Estimated by a model fitted to DFT

formula; functional; remark; interfacial work of separation [J/m²]
Pbcn W2C(010) on P42/mnm TiO2(110); ML-r2SCAN+rVV10; this method failed a lab check: work of separation; 2.2
hexagonal Mg(0001) on hexagonal Hf5Ge3(0001); ML-r2SCAN+rVV10; -; 2.2
monoclinic ZnV2O6(201) on rhombohedral BaGeF6(01-12); ML-r2SCAN+rVV10; -; 0.7
cubic V3Si(110) on hexagonal Ru(10-10); ML-r2SCAN+rVV10; -; 5.7